These calculated values have been blurred a little, so none is exact

* bixbyite In2O3, F on O's site next to F on O's site: approximate HSE06 binding energy (positive if they attract) (between neutral defects) -0.3 eV
* InGaZnO4 (P2/m), nearest-neighbor pair of a vacant Ga site and Li replacing a Zn atom, an ordered alloy: approximate HSE06 (remark: Li_Zn–v_Ga(-4) can rearrange into a lower defect; Li_Zn–v_Ga(-4) may not be converged; Li_Zn–v_Ga can rearrange into a lower defect; v_Ga can rearrange into a lower defect) equilibrium binding energy at the conduction band's bottom -1.5 eV
* β-Ga2O3, first-neighbour pair formed by the Si-on-Ga substitution and the Ca_Ga substitutional defect: approximate HSE06 fixed-charge binding energy for Ca_Ga(0) + Si_Ga(+1) → Ca_Ga–Si_Ga(+1) -0.06 eV
* SiO2 (P3221), 0 state of interstitial Cr, α-quartz, unpaired electrons: 4: approximate r2SCAN rate-limiting migration barrier (along [0 0 1]) 1.03 eV
* theta-Al2O3 (C2/m), F substituting for O paired with an O vacancy: approximate HSE06 binding energy associated with F_O(+1) + v_O(0) → F_O–v_O(+1) 0.1 eV
* monoclinic HfO2, H interstitial in the first coordination shell of an extra O atom between lattice sites: approximate HSE06 binding energy of the complex formed via H_i(+1) + O_i(0) → H_i–O_i(+1) 0.43 eV
* 2H-AlN, Ge at a site normally held by Al directly beside substitutional C on the N site: approximate HSE06 binding energy, neutral complex from neutral partners 5.01 eV
* β-Si3N4, P on Si's site next to Ti on Si's site: approximate HSE06 transition level above valence band (0/-2) 4.41 eV
* rhombohedral LaAlO3 (R-3c), N on O's site next to interstitial H: approximate HSE06 (remark: the host may rearrange around N_O–H_i(+2)) reaction energy gain for N_O(+1) + H_i(+1) → N_O–H_i(+2) 0.2 eV
* wurtzite GaN, iron in place of one gallium atom paired with phosphorus substituting for nitrogen: approximate HSE06 binding energy associated with Fe_Ga(0) + P_N(0) → Fe_Ga–P_N(0) 0.17 eV
* HfZrO4 (Pc), substitutional strontium on the hafnium sublattice beside nitrogen substituting for oxygen, an ordered alloy: approximate HSE06 +1/0 thermodynamic level (from VBM) 2.62 eV
* 4H-SiC (P63mc), Cl replacing a C atom beside As at a Si site: approximate HSE06 binding energy (positive if they attract) (As_Si(+1) + Cl_C(+2) → As_Si–Cl_C(+3)) -0.73 eV
* ZnS (F-43m), Sc_Zn bound to a nearest-neighbour Zn vacancy, q = -1, zinc-blende: approximate r2SCAN activation energy for migration (in all three dimensions) 1.59 eV
* cubic GaSb, nearest-neighbour pair of the Te_Sb substitutional defect and Te occupying one Sb site: approximate HSE06 binding energy for all-neutral constituents -0.78 eV
* bulk hexagonal BN, vacant boron site: approximate HSE06 (remark: v_B can rearrange into a lower defect) 0/-1 charge-state transition energy above the VBM 1.36 eV
* zinc-blende AlAs, Si in place of one Al atom paired with a Si atom occupying an Al site: approximate HSE06 complex binding energy, Si_Al(+1) + Si_Al(+1) + 2 e⁻ → Si_Al–Si_Al(0) 0.22 eV
* monoclinic ZrO2, Ti on the Zr sublattice with F at a site normally held by O as its nearest neighbour: approximate HSE06 binding energy (positive if they attract) (F_O(+1) + Ti_Zr(-1) → F_O–Ti_Zr(0)) 0.17 eV
* In0.5Ga0.5As, with In and Ga in alternate (001) planes (the real alloy is mostly random), nearest-neighbour configuration of the Be_Ga substitutional defect and a vacancy on the As sublattice: approximate HSE06 ε(+2/0) above the valence band maximum 0.25 eV
* wurtzite BeO, interstitial Zn atom in charge state +2: approximate HSE06 migration enthalpy (within the (0 0 1) plane) 1.52 eV
* diamond (C), B on C's site next to Ge on C's site: approximate HSE06 +1/0 level relative to the VBM 0.46 eV
* bulk 2H-MoS2, C atom occupying a S site paired with C on the S site: approximate HSE06 (0/-1) level measured from the valence band maximum 0.2 eV
* silicon, nearest-neighbor pair of substitutional carbon on the silicon sublattice and carbon at a silicon site: approximate HSE06 energy released by the reaction C_Si(0) + C_Si(0) → C_Si–C_Si(0) -1.39 eV
* zinc-blende GaAs, carbon at an arsenic site paired with sulfur on the arsenic site: approximate HSE06 neutral binding energy 1.65 eV
* LiTaO3 (R3c), Br migration by the interstitial mechanism, rhombohedral, charge +1: approximate HSE06 long-range migration barrier (along [1 2 -1]) 1.04 eV
* Mo, Zn_Mo with a neighbouring V_Mo, bcc: approximate r2SCAN hopping barrier for long-range diffusion (in all three dimensions) 1.69 eV
* MgO, interstitial S atom, q = 0, rock-salt: approximate HSE06 hopping barrier for long-range diffusion (in all three dimensions) 1.35 eV
* BAs (F-43m), Mg_B-V_B pair in charge state -4, zinc-blende: approximate HSE06 (remark: The guest and the vacancy have formal charges of one sign, so they may repel, and be kept together only by the definition; The r2SCAN search in 216 sites also met a path whose top is at only about 3.3 eV; The program warned of excitonic_instability at the lowest form or on the highest hop, so an electronic state may not be the lowest; At the highest saddle the closed shell isn't the lowest electronic state; In r2SCAN a state with 2 unpaired electrons is lower at the lowest form or the saddle, and no path was calculated in it) migration barrier (in all three dimensions) 3.42 eV
* YF3 (Pnma), interstitial Cr atoms carrying total charge 0, orthorhombic, unpaired electrons: 4: approximate r2SCAN hopping barrier for long-range diffusion (along [0 1 0]) 0.57 eV
* HfSiO4 (I41/amd), nearest-neighbor pair of substitutional boron on the silicon sublattice and an aluminum atom occupying a silicon site: approximate HSE06 (remark: Al_Si–B_Si can rearrange into a lower defect) -1/-2 level relative to the VBM 1.03 eV
* 2H-WSe2, single W vacancy next to one Mo atom in place of a host W atom: approximate HSE06 pair binding energy at total charge -3 -0.11 eV